CuP2O6F2 (P-3, No. 147) was studied in ML-r2SCAN+rVV10, where its in-plane (ab) electron effective mass equals 11 m₀.
Within ML-r2SCAN+rVV10, CsCaAs (P4/nmm, No. 129) is found to have an in-plane (ab) electron effective mass of 0.3 m₀.
RbAgPtBr6 (P312, No. 149) was studied in ML-r2SCAN+rVV10, where its in-plane (ab) electron effective mass equals 5 m₀.
Within ML-r2SCAN+rVV10, KTlAl2Br8 (R-3, No. 148) is found to have an in-plane (ab) electron effective mass of 0.7 m₀.
Within ML-r2SCAN+rVV10, Cs2ZrI2Br4 (I4/mmm, No. 139) is found to have an in-plane (ab) electron effective mass of 2.4 m₀.
Within ML-r2SCAN, Ra3In2O4S2 (I4/mmm, No. 139) is found to have an in-plane (ab) electron effective mass of 0.18 m₀.
Within ML-r2SCAN+rVV10, KLiPb2Cl6 (R3, No. 146) is found to have an in-plane (ab) electron effective mass of 1.6 m₀.
Within ML-r2SCAN, Bi7AlGe6O24 (R3, No. 146) is found to have an in-plane (ab) electron effective mass of 1.4 m₀.